# Estimates from a network trained on simulations for real and hypothetical materials

When LaBi<sub>3</sub>O<sub>6</sub> [P6/m, hexagonal] (at 300 K) is calculated with ML-r²SCAN, the κ<sub>lat</sub> without phonon-isotope scattering is 1.65 W m-1 K-1.

When TaZn4Cu2GePt7 [P4/mmm] is calculated with ML-r²SCAN, the intraband plasma frequency is 5.25 eV.

When a Pb(111) coating on KTaO<sub>3</sub>(110) (cubic perovskite structure) is calculated with ML-r2SCAN+rVV10 with HSE06 band edges, the n-type Schottky barrier is -0.48 eV.

When Rb<sub>2</sub>SrPbSb<sub>2</sub> [C2, monoclinic] (at 300 K) is calculated with ML-r2SCAN+rVV10, the κ<sub>lat</sub> without phonon-isotope scattering is 0.50 W m-1 K-1.

When the (101) facet of CaScAgSeS<sub>2</sub> [Pnma, orthorhombic] is calculated with ML-r²SCAN, the valence band maximum below the vacuum level is 5.33 eV.

We ran ML-r2SCAN+rVV10 with HSE06 band edges on CuPd(110) on MgO(110) (rock salt structure) and found that its n-type Schottky barrier is 3.47 eV.

We ran an ML model of a dielectric-dependent hybrid + SOC on the junction between PbSnO<sub>3</sub> and Ba<sub>0.5</sub>Sr<sub>0.5</sub>ZrO<sub>3</sub>, coherently strained to (001)-oriented SrGeO<sub>3</sub> (remark: this method failed a lab check) and found that its conduction-band edge of Ba<sub>0.5</sub>Sr<sub>0.5</sub>ZrO<sub>3</sub> above that of PbSnO<sub>3</sub> is 1.29 eV.

We ran ML-r²SCAN on La2GaTaO7 [Fm-3m] and found that its hole effective mass is 1.90 m_e.

When Pm-3m SrZrO3(100) on R3m Sb2SSe2(0001) is calculated with ML-r2SCAN+rVV10 with HSE06 band edges, the valence-band edge of SrZrO<sub>3</sub> above that of Sb<sub>2</sub>SSe<sub>2</sub> is -0.65 eV.

When the (210) facet of ordered GeTe<sub>0.75</sub>S<sub>0.25</sub> [Pmn2<sub>1</sub>, orthorhombic] (from the bulk band edges) is calculated with ML-HSE06, the valence band maximum below the vacuum level is 4.63 eV.

When Ni and Nb on each other's sites in NiNb2O6 [Pbcn] (charge: 0) is calculated with ML-r²SCAN, the close anti-site pair energy is 1.39 eV.

When amorphous Ge16As6Te61Se17 is calculated with ML-r2SCAN+D3 (remark: a learned potential made the glass), the predicted E<sub>g</sub> (without band tails) is 1.07 eV.

When Sr<sub>3</sub>Zn<sub>8</sub>Ga<sub>3</sub> [C2/m, monoclinic] is calculated with ML-r²SCAN, the predicted VBM–CBM gap is 0.00 eV.

We ran ML-r2SCAN+D3 on amorphous Se25Te75 (remark: a learned potential made the glass) and found that its energy of formation is 0.10 eV/atom.

We ran ML-r²SCAN on InZr<sub>3</sub>N<sub>4</sub> [Pm-3m, cubic] and found that its bulk modulus is 221 GPa.

When BaLi<sub>3</sub>O<sub>4</sub> [Pm-3n, cubic] is calculated with ML-r2SCAN+U, the predicted VBM–CBM gap is 0.00 eV.